Neural-network predictions for materials that may not exist (not calculations).

SrZnF4 in I41/a, Li on Sr's site / ML-HSE06 (remark: further charges may be stable) / charge-state transition level (+/0) referenced to the VBM: 0.45 eV
Ba3TeO4F2 in Amm2 / ML-r²SCAN / effective mass of electrons: 1.28 m₀